Values estimated by a neural network (not calculations)

When Immm CsS(011) on P63mc CuI(0001)B, fit 3 is calculated with ML-r2SCAN+rVV10, the interface dipole is -2.10 eV.